{"compound": "PdCoO2/CdSe(0001)", "method": "ML-r2SCAN meta-GGA", "interface energy [J/m²]": -1.10}
{"compound": "Ti2Cu3 on InAlAs2(001)", "method": "ML-r2SCAN meta-GGA", "interface energy [J/m²]": -0.11}
{"compound": "LaIr2 on CdS(000-1)", "method": "ML-r2SCAN meta-GGA", "interface energy [J/m²]": -0.65}
{"compound": "TiSe on diamond(001)", "method": "ML-r2SCAN meta-GGA", "interface energy [J/m²]": 3.92}
{"compound": "Cr/InAlAs2(001)", "method": "ML-r2SCAN meta-GGA", "interface energy [J/m²]": 1.58}
{"compound": "WIr/BeTe(001)", "method": "ML-r2SCAN meta-GGA", "interface energy [J/m²]": 1.67}
{"compound": "Ag3Sn/3C-SiC(100)", "method": "ML-r2SCAN meta-GGA", "interface energy [J/m²]": 1.76}
{"compound": "NiGe/GaN(000-1)", "method": "ML-r2SCAN meta-GGA", "interface energy [J/m²]": 1.70}